Machine-learning estimates, not calculations

At the ML-predicted r2SCAN+rVV10 level, hexagonal PtSb (101̄0) covered by cubic Ir (111) shows an ideal work of separation (W_sep) of 2.4 J m-2.
At the ML-predicted r2SCAN+rVV10 level, cubic BP (100) covered by hexagonal Hf (101̄0) (remark: this method failed a lab check: work of separation) shows an ideal work of separation (W_sep) of 4.3 J m-2.
At the ML-predicted r2SCAN+rVV10 level, P4/mmm NbRu(101) on I-42d CuInS2(110) (remark: this method failed a lab check: work of separation) shows an ideal work of separation (W_sep) of 2.6 J m-2.
According to ML-predicted r2SCAN+rVV10, cubic HoTl (110) covered by face-centered cubic Pt (110) has an ideal work of separation (W_sep) of 4.7 J m-2.
At the ML-predicted r2SCAN+rVV10 level, tetragonal Co₂B (101) covered by orthorhombic FeB (210) shows an ideal work of separation (W_sep) of 3.9 J m-2.
At the ML-predicted r2SCAN+rVV10 level, Cmcm BaPd(010) on Pnma NiSi(001) shows an ideal work of separation (W_sep) of 1.9 J m-2.
According to ML-predicted r2SCAN+rVV10, P21/c MoO2(010) on P-3m1 MgCl2(0001) (remark: this method failed a lab check: work of separation) has an ideal work of separation (W_sep) of 0.2 J m-2.
At the ML-predicted r2SCAN+rVV10 level, rhombohedral Ni₃Se₂ (101̄1) covered by bcc Cr (110) shows an ideal work of separation (W_sep) of 2.5 J m-2.
At the ML-predicted r2SCAN+rVV10 level, tetragonal Mo₂N (001) covered by cubic YMg (110) shows an ideal work of separation (W_sep) of 3 J m-2.
At the ML-predicted r2SCAN+rVV10 level, TiO₂ (101) [P4₂/mnm] covered by hcp Er (101̄0) (remark: this method failed a lab check: work of separation) shows an ideal work of separation (W_sep) of 3.4 J m-2.
According to ML-predicted r2SCAN+rVV10, sillenite-type Bi₁₂GeO₂₀ (110) covered by L12-ordered CuAu₃ (100) (remark: this method failed a lab check: work of separation) has an ideal work of separation (W_sep) of 1 J m-2.
According to ML-predicted r2SCAN+rVV10, rhombohedral LiRhO₂ (101̄4) covered by cubic TiN (100) (remark: this method failed a lab check: work of separation) has an ideal work of separation (W_sep) of 3.2 J m-2.
According to ML-predicted r2SCAN+rVV10, Pm-3m ZrIr3(100) on I4/mcm RbN3(001) (remark: this method failed a lab check: work of separation) has an ideal work of separation (W_sep) of 1.3 J m-2.
At the ML-predicted r2SCAN+rVV10 level, orthorhombic YGe₃ (001) covered by hexagonal YSi₂ (101̄1) shows an ideal work of separation (W_sep) of 1.5 J m-2.
According to ML-predicted r2SCAN+rVV10, K2NiF4-type Ba₂ZrS₄ (001) covered by cubic CoSi₂ (110) (remark: this method failed a lab check: work of separation) has an ideal work of separation (W_sep) of 1 J m-2.
According to ML-predicted r2SCAN+rVV10, orthorhombic Mg₂SiO₄ (100) covered by hexagonal Ru (101̄1) (remark: this method failed a lab check: work of separation) has an ideal work of separation (W_sep) of 1.2 J m-2.
At the ML-predicted r2SCAN+rVV10 level, orthorhombic CaTiO₃ (100) covered by hexagonal Nb₂AlC (0001) (remark: this method failed a lab check: work of separation) shows an ideal work of separation (W_sep) of 2.8 J m-2.
At the ML-predicted r2SCAN+rVV10 level, cubic ZrO₂ (111) covered by body-centered cubic V (111) (remark: this method failed a lab check: work of separation) shows an ideal work of separation (W_sep) of 2.2 J m-2.
At the ML-predicted r2SCAN+rVV10 level, tetragonal CuAu (101) covered by cubic CoAl (110) shows an ideal work of separation (W_sep) of 3.1 J m-2.
At the ML-predicted r2SCAN+rVV10 level, cubic CdS (110) covered by orthorhombic MgTi₂O₅ (001) shows an ideal work of separation (W_sep) of 0.6 J m-2.
At the ML-predicted r2SCAN+rVV10 level, I-42d CuGaSe2(110) on Fm-3m K2SiF6(110) shows an ideal work of separation (W_sep) of 0.3 J m-2.
According to ML-predicted r2SCAN+rVV10, Cmcm CaAg(010) on P63/mcm Zr5Si3(0001) has an ideal work of separation (W_sep) of 1.8 J m-2.
At the ML-predicted r2SCAN+rVV10 level, rutile-type IrO₂ (101) covered by tetragonal Ni₂B (211) shows an ideal work of separation (W_sep) of 2.9 J m-2.
According to ML-predicted r2SCAN+rVV10, monoclinic As₂Te₃ (201) covered by tetragonal Sn (101) (remark: this method failed a lab check: work of separation) has an ideal work of separation (W_sep) of 0.4 J m-2.